Surrogate-model predictions for possibly hypothetical materials (not first-principles results).

Formula & Space group & Case & Method & Remark & Result \\
\hline
solid solution of vanadium in palladium at a temperature of 600 K & - & - & ML-r2SCAN meta-GGA & - & grain boundary segregation free energy -0.09 eV \\
ScPd$_{2}$Ga on top of AlP (001) & - & - & ML-r2SCAN meta-GGA & - & interfacial energy σ 0.49 J m⁻² \\
melt-quenched amorphous Si$_{0.49}$Al$_{0.48}$La$_{0.03}$O$_{1.02}$N$_{0.48}$ & - & - & ML-r2SCAN meta-GGA & a learned potential made the glass & energy of formation -2.38 eV atom⁻¹ \\
CrInMnSb & F-43m & - & ML-r2SCAN meta-GGA & - & formation energy 0.07 eV atom⁻¹ \\
vanadium (V) & Im-3m & isolated Mn impurity & ML-r2SCAN meta-GGA & - & E$_{sol}$ relative to the pure solute element -0.34 eV \\
ScRh$_{3}$ on top of β-Ga$_{2}$O$_{3}$ (-201) & - & - & ML-r2SCAN with HSE06 band edges & this method failed a lab check & n-type SBH -0.12 eV \\
Al2SeS2 & I41md & - & ML-HSE06 hybrid DFT & - & optical dielectric constant 4.32 \\
silver(III) oxide (Ag$_{2}$O$_{3}$) & Fdd2 & - & ML-r2SCAN+rVV10 & - & bulk elastic modulus 100 GPa \\
KSb(BO3)2 & R-3 & - & ML-r2SCAN meta-GGA & - & r2SCAN-calculated ε$_{inf}$ 2.78 \\
melt-quenched amorphous As$_{48}$Te$_{30}$Zn$_{22}$ & - & - & ML-r2SCAN+rVV10 & a learned potential made the glass & formation energy E$_{f}$ -0.07 eV atom⁻¹ \\
interface between a-SnO$_{0.8}$N$_{0.8}$ and InGaP$_{2}$ & - & - & ML-r2SCAN with hybrid band edges & a learned potential made the glass; this method failed a lab check & ΔE$_{c}$ (Sn$_{1}$O$_{0.8}$N$_{0.8}$ relative to InGaP$_{2}$) -0.53 eV \\
AcHO$_{25}$Pd$_{3}$Ti$_{9}$ & C2/c & V$_{\mathrm{Pd}}$ center & ML-r2SCAN with HSE06 band edges & further charges may be stable & trap level E$_{t}$ − E$_{v}$ (0/1-) 0.91 eV \\
melt-quenched amorphous Al$_{2}$O$_{3}$-Lu$_{2}$O$_{3}$ (molar ratio 63:37) & - & - & ML-r2SCAN meta-GGA & a learned potential made the glass & static relative permittivity 10.9 \\
Ti6Rh7Al16 & Pnnm & - & ML-HSE06 hybrid DFT & - & estimated VBM–CBM gap 0.00 eV \\
Au$_{2}$Sc$_{4}$Zn$_{5}$ & P2/m & - & ML-r2SCAN meta-GGA & - & bulk elastic modulus 86 GPa \\
BiC$_{3}$Ho$_{3}$In$_{2}$ & Amm2 & - & ML-GGA-PBEsol & 4f levels left out & estimated VBM–CBM gap 0.00 eV \\